Estimates, from a fitted model

# ML-estimated formation enthalpy [eV/atom]; ML-estimated average volume per atom [Å³]
Th5Si3 | -0.72, 25.9
ThFe2O5 | -2.60, 12.59
NpBr5 | -1.34, 33.4
NpGe | -0.53, 22.7
Y6Th5Al3Au4 | -0.58, 26.5